# ML estimates

crystal, symmetry, method, formation energy from the elements [eV atom⁻¹]
Ti₅Ga₂Sb₂, "R3c, no. 161", ML-r²SCAN, -0.5
ScZr₃Ru₄, "R3̄m, no. 166", ML-r²SCAN, -0.7
IrAgIn₂, "P4/mmm, no. 123", ML-r²SCAN, -0.1
Ag₃TmBi₂S₆, "R3m, no. 160", ML-r²SCAN+rVV10, -0.7